Read every value below as a machine-learned estimate of what the stated method would give, not as a calculation or measurement. Some random noise has been added.

ML-predicted DFT-HSE06 | the (S_i–Nb_Al) defect complex in rhombohedral LaAlO3 (R-3c, No. 167) | association energy for neutral defects (energy released on pairing) | 4.3 eV
If ML-predicted DFT-HSE06 is used for a N–Ni defect pair (N_i–Ni_Ge) in zinc-blende Si0.5Ge0.5 (atomically ordered alloy), the resulting binding energy (positive if they attract) (between neutral defects) is about 1.7 eV.
For a system consisting of a vacancy with two N on neighbouring lattice sites in Ge with interstitial vanadium attached (remark: all defects neutral), the ML-predicted DFT-HSE06 interstitial-to-cluster binding energy is about 4.09 eV.
This section concerns the Bi–vacancy complex (Bi_{Ge}–V_{Si}) in zincblende Si0.5Ge0.5 (chemically ordered alloy), whose complex binding energy (isolated defects minus complex) for neutral pair from neutral constituents in ML-predicted DFT-HSE06 is 2.1 eV.
According to ML-predicted DFT-HSE06, the binding energy (positive if they attract) (between neutral defects) for Fe on W's site next to Hf on W's site in 2H-WS2 (P63/mmc) equals 0.5 eV.
If ML-predicted DFT-r2SCAN is used for interstitial Zn at the boundary between Si(111) and a film of Ti3Pt5 (remark: an idealized interface), the resulting segregation energy (final minus initial energy as the dopant leaves the semiconductor interior for the best interface site) is -2.2 eV.
With exchange and correlation described by ML-predicted DFT-HSE06, the E_bind (positive if bound) for neutral defects for a defect pair of Cu in an interstitial position and a Ni-for-Ga substitution in GaSb is 1.0 eV.
